Compound & Symmetry & Case & Method & Remark & Result \\
\hline
amorphous Bi69Si31 oxide & - & - & ML-r²SCAN with HSE06's shift & a learned potential made the glass; this method failed a lab check & predicted E$_{Tauc}$ 3.66 eV \\
trigonal MgI$_{2}$(0001) on top of trigonal CaMg$_{2}$As$_{2}$(10$\bar{1}$1) & - & - & ML-r²SCAN+rVV10 with HSE06 band edges & - & valence-band offset (MgI$_{2}$ minus CaMg$_{2}$As$_{2}$) -3.22 eV \\
fcc Ag(111) on tetragonal CuMnAs(001) & - & - & ML-r²SCAN+rVV10 & this method failed a lab check & work of separation W$_{sep}$ 2.49 J/m^2 \\
rhombohedral B(10$\bar{1}$1) on top of cubic BeSe(110) & - & - & ML-r²SCAN+rVV10 with HSE06 band edges & - & valence-band offset (B minus BeSe) 1.57 eV \\
orthorhombic Ti$_{3}$CaN$_{2}$ & Cmcm & (1 0 0) slab & ML-RPBE & - & DFT-RPBE adsorption energy E$_{ads}$ of N -2.13 eV \\
MgB2 on AlGaAs2(001) & - & - & ML-r²SCAN with HSE06 band edges & this method failed a lab check & n-type SBH 0.68 eV \\
tetragonal NbAs(001)/orthorhombic YBO$_{3}$(100) interface & - & - & ML-r²SCAN+rVV10 with HSE06 band edges & this method failed a lab check & n-type SBH 2.55 eV \\
hexagonal platinum disulfide (PtS$_{2}$) & P6$_{3}$mc & - & ML-r²SCAN and r²SCAN+rVV10 & - & low-frequency dielectric constant 13.7 \\
Ir$_7$Ga$_4$Nb$_5$Pu & Imma, no. 74 & - & ML-r2SCAN & - & shear modulus G 100 GPa \\
orthorhombic BaLaNi$_{2}$ & Amm2 & - & ML-r²SCAN, from the Fermi surface & - & mean plasma energy ħω_p 3.09 eV \\
melt-quenched amorphous Si$_{30.5}$Sr$_8$Ca$_{3.3}$O$_{29.7}$N$_{28.5}$ & - & - & ML-r²SCAN+rVV10 & a learned potential made the glass & density ρ 3.18 g cm⁻³ \\
tetragonal Rb$_{2}$KCdH$_{5}$ & I4/mcm & - & ML-r2SCAN & - & r2SCAN electronic dielectric constant 2.86 \\
CuCdInSe3 & I-42d & - & ML-r2SCAN & - & effective hole mass 0.89 m₀ \\
trigonal NaTlAu$_{2}$Te$_{2}$ & P$\bar{3}$m1 & - & ML-r²SCAN+rVV10 & - & predicted VBM–CBM gap 0.00 eV \\
tetragonal Sn(100) on rhombohedral SrCN$_{2}$(01$\bar{1}$2) & - & - & ML-r²SCAN+rVV10 & this method failed a lab check & work of separation W$_{sep}$ 0.45 J/m^2 \\
AlMo/amorphous HfO$_{2}$ stack & - & - & ML-r2SCAN & a learned potential made the glass & ideal work of separation with unrelaxed surfaces 2.11 J/m^2 \\
orthorhombic KNa$_{2}$GaO$_{3}$ & Pnma & - & ML-GW (G0W0@r²SCAN) & - & predicted VBM–CBM gap 5.50 eV \\
bilayer PtO & - & - & ML-r²SCAN+rVV10 & this method failed a lab check & ideal work of separation 0.528 J/m^2 \\
tetragonal SrMg$_{2}$Si$_{2}$ & I4/mmm & Mg and Si on each other's sites, charge: 0 & ML-r2SCAN & - & total energy change on exchanging the positions of two nearby atoms 1.99 eV \\
trigonal Ba$_{2}$TeAt$_{2}$ & P$\bar{3}$m1 & - & ML-r²SCAN+rVV10 & - & formation energy from the elements -1.92 eV atom⁻¹ \\
hexagonal CaLa$_{2}$Sn$_{2}$IrAu$_{7}$ & P$\bar{6}$m2 & - & ML-r2SCAN & - & bulk elastic modulus 95 GPa \\
P63/mmc Sr(0001) on Pc Ag2ZnSiS4(010) & - & - & ML-r²SCAN+rVV10 with HSE06 band edges & this method failed a lab check & n-type SBH 0.63 eV \\
Ir(111)/TaC(110) & - & - & ML-r²SCAN+rVV10 & this method failed a lab check & work of separation W$_{sep}$ 5.12 J/m^2 \\
SrMnSi4B2CO11 & P3m1 & - & ML-r2SCAN & without LO-TO splitting & highest Γ-point phonon frequency 1278 cm-1 \\